Machine-learning estimates, not calculations

TlAsS2(001) (P2_1/c) with a CoGe2(110) (Cmce) overlayer; ML-r2SCAN+rVV10 (remark: this method failed a lab check: work of separation); work of separation: 1.36 J/m²
Ni(111)/B-ended aluminium diboride-structured HfB2(0001); ML-r2SCAN+rVV10 (remark: this method has passed no lab check, and failed one on pairs that react); work of separation: 5.24 J/m²
TaB(010) (Cmcm) with a MoGe2(100) (Pnma) overlayer; ML-r2SCAN+rVV10; work of separation: 4.12 J/m²
Pt2Te3(0001) (R-3m) with an Er(0001) (P6_3/mmc) overlayer; ML-r2SCAN+rVV10; work of separation: 2.26 J/m²
Pt(111) (Fm-3m) with a MnGa(001) (P4/mmm) overlayer; ML-r2SCAN+rVV10; work of separation: 5.2 J/m²
ZnWO4(110) (P2/c) with a TiS2(0001) (P-3m1) overlayer; ML-r2SCAN+rVV10; work of separation: 0.36 J/m²
TiRe(100) (Pm-3m) with a FeB(001) (Pnma) overlayer; ML-r2SCAN+rVV10; work of separation: 4.58 J/m²
ZnF2(100) (P4_2/mnm) with a RuTe2(110) (Pa-3) overlayer; ML-r2SCAN+rVV10; work of separation: 0.56 J/m²
LiCl(100) (Fm-3m) with a GeTe(11-20) (R3m) overlayer; ML-r2SCAN+rVV10; work of separation: 0.25 J/m²
ScF3(100) (Pm-3m) with an AgIn5Se8(001) (P-42m) overlayer; ML-r2SCAN+rVV10; work of separation: 0.31 J/m²
NbAs2(001) (C2/m) with a Ti2AlN(0001) (P6_3/mmc) overlayer; ML-r2SCAN+rVV10; work of separation: 4.25 J/m²
PtS2(0001) (P-3m1) with a LaSb(100) (Fm-3m) overlayer; ML-r2SCAN+rVV10 (remark: this method failed a lab check: work of separation); work of separation: 0.65 J/m²
CuGaS2(110) (I-42d) with a V2C(110) (Pbcn) overlayer; ML-r2SCAN+rVV10 (remark: this method failed a lab check: work of separation); work of separation: 3.11 J/m²
LaRh(001) (Cmcm) with a HfRu(111) (Pm-3m) overlayer; ML-r2SCAN+rVV10; work of separation: 3.26 J/m²
Fm-3m Ir(100) on P6/mmm NbB2(10-11); ML-r2SCAN+rVV10; work of separation: 4.74 J/m²
Ga2Te5(100) (I4/m) with a Ca4As2O(101) (I4/mmm) overlayer; ML-r2SCAN+rVV10; work of separation: 0.67 J/m²
MgB4(100) (Pnma) with a HfB2(10-11) (P6/mmm) overlayer; ML-r2SCAN+rVV10 (remark: this method failed a lab check: work of separation); work of separation: 2.29 J/m²
HfB12(111) (Fm-3m) with a NdTe(100) (Fm-3m) overlayer; ML-r2SCAN+rVV10; work of separation: 2.28 J/m²
Pb(111) on N-ended Ti3AlN(111) (antiperovskite structure); ML-r2SCAN+rVV10 (remark: this method has passed no lab check, and failed one on pairs that react); work of separation: 1.26 J/m²
Ge(111) (Fd-3m) with a SnF3(111) (Fm-3m) overlayer; ML-r2SCAN+rVV10; work of separation: 0.58 J/m²
La2BiO2(101) (I4/mmm) with a Tb(0001) (P6_3/mmc) overlayer; ML-r2SCAN+rVV10; work of separation: 2.14 J/m²
AlInP2(100) (P-4m2) [zincblende (110)] with an YSi2(10-10) (P6/mmm) overlayer; ML-r2SCAN+rVV10 (remark: this method failed a lab check: work of separation); work of separation: 0.95 J/m²
Sr2SnS4(100) (Ama2) with a PdTe(10-10) (P6_3/mmc) overlayer; ML-r2SCAN+rVV10 (remark: this method failed a lab check: work of separation); work of separation: 0.36 J/m²
TcP3(100) (Pnma) with a LaCuO2(01-12) (R-3m) overlayer; ML-r2SCAN+rVV10; work of separation: 0.89 J/m²
I4/mmm Pt2Si(112) on P6/mmm NdGa2(10-11); ML-r2SCAN+rVV10; work of separation: 2.86 J/m²
YSi2(001) (I4_1/amd) with a Pd(111) (Fm-3m) overlayer; ML-r2SCAN+rVV10; work of separation: 4 J/m²
Pb2OClF(010) (Cmme) with a VH2(110) (Fm-3m) overlayer; ML-r2SCAN+rVV10 (remark: this method failed a lab check: work of separation); work of separation: 0.65 J/m²
Ga(010)/C49-structured ZrSi2(001); ML-r2SCAN+rVV10 (remark: this method has passed no lab check, and failed one on pairs that react); work of separation: 1.97 J/m²
Ba3SiO5(001) (I4/mcm) with a NbC(100) (Fm-3m) overlayer; ML-r2SCAN+rVV10 (remark: this method failed a lab check: work of separation); work of separation: 1.11 J/m²
SrAg5(10-10) (P6/mmm) with a CoGe2(110) (Cmce) overlayer; ML-r2SCAN+rVV10; work of separation: 1.96 J/m²
TaSe3(001) (P2_1/m) with an Y2C3(110) (I-43d) overlayer; ML-r2SCAN+rVV10; work of separation: 2.19 J/m²
Pd2Si(11-21) (P-62m) with a TiSb2(112) (I4/mcm) overlayer; ML-r2SCAN+rVV10; work of separation: 2.03 J/m²